Compound, Symmetry, System, Functional, Remark, Result
Bi in the Cu matrix (T = 400 K), -, -, ML-DFT (r2SCAN), -, free energy of segregation to grain boundaries -1.05 eV
Na8La2Ti2In2GeO16, P-1, -, ML-DFT (r2SCAN), -, electronic permittivity 3.66
Sr2Ag3Zn4In, P-4m2, -, ML-DFT (r2SCAN), -, formation energy -0.23 eV per atom
monoclinic BaThSe3, P21, -, ML-hybrid DFT (HSE06), -, predicted band gap 2.35 eV
IrSi on top of ZnTe(001), -, -, ML-DFT (r2SCAN), -, interface energy 1.52 J/m²
trigonal Sr3Rh3SbSi2O14, P321, "(10-10) surface plane, from the bulk band edges", ML-DFT (r2SCAN), -, ionization potential 5.63 eV
cubic YCu4In, F-43m, "interchange of one Cu atom and one In atom, charge: 0", ML-DFT (r2SCAN), -, energy to exchange two nearby atoms 1.23 eV
Mo on amorphous HfSiO4 with 2 O/nm² between them, -, -, ML-DFT (r2SCAN), a learned potential made the glass, unrelaxed work of separation 1.55 J/m²
tetragonal SrGe2P2, P42mc, "Ti replacing P, Δμ at the growth limit of lowest defect ΔHf", ML-r2SCAN with HSE06 band edges, further charges may be stable, formation energy with Fermi level in mid gap 3.14 eV
Fr2RbF3, Immm, -, ML-DFT (r2SCAN), -, mean electron effective mass 0.40 electron masses
single-layer α-In2Se3 (tetrahedral In down)/Au(111), -, -, ML-r2SCAN+rVV10, -, unrelaxed work of separation 0.51 J/m²
"amorphous Ge–As–Te (19 at.% Ge, 51 at.% As and 30 at.% Te)", -, -, ML-r2SCAN+rVV10, a learned potential made the glass, Young's modulus 26.5 GPa
"InP–In0.5Al0.5As0.75Sb0.25 heterointerface, pseudomorphic on InP(001)", -, -, ML-HSE06 + spin-orbit coupling, this method failed a lab check, hole barrier from the first layer into the second -0.56 eV
monoclinic La2Si9B36C, Cm, -, ML-DFT (r2SCAN), -, bulk modulus 172 GPa
orthorhombic Sr2GeTe4, Ama2, -, ML-r2SCAN+rVV10, -, shear modulus 13.0 GPa
"amorphous Al-Mg-O-N (cation ratio Al:Mg = 68:32, N/(N+O) = 0.93)", -, -, ML-r2SCAN+rVV10, a learned potential made the glass, Young's modulus 197 GPa